# Predictions of a model fitted to DFT for possibly hypothetical materials

Crystal	Space group	Method	Real part of the dielectric constant at a wavelength of 633 nm
intermetallic Ti12Cr3Co19Os2	R3	ML-r²SCAN	10.0
Mn5PdPt4	Pmmm	ML-r²SCAN	9.8
YbScNi2Sn3Ru4	R3	ML-r²SCAN	1.9
Ca6V3Co5Ag4	P4mm	ML-r²SCAN	-3.5
Ti5Mn3ZnN5 (titanium manganese zinc nitride)	Pm	ML-r²SCAN	3.7
intermetallic PdYBi2	Fm-3m	ML-r2SCAN+rVV10	-1.7
Ge5CoIn4	P4/mmm	ML-r²SCAN	-10.8
Pb3SnSe4	P4/mmm	ML-r2SCAN+rVV10	22.1
HfFe4As4 (hafnium iron arsenide)	P-3m1	ML-r2SCAN+rVV10	1.0
intermetallic Ba2InZn	F-43m	ML-r²SCAN	-6.3
Ta5Ni2P (tantalum nickel phosphide)	I4/mcm	ML-r²SCAN	1.7
FeUTe2 (iron uranium telluride)	P3	ML-r2SCAN+rVV10	9.7
Zr3Mn28NiTe7As23	P-6m2	ML-r²SCAN	3.5
intermetallic La4NiMg3	Pmm2	ML-r²SCAN	-7.1
La2Ni2Al2Te (lanthanum nickel aluminum telluride)	C2/m	ML-r²SCAN	2.7
Ba12Sr4Ca3Se (barium strontium calcium selenide)	P21	ML-r²SCAN	-5.5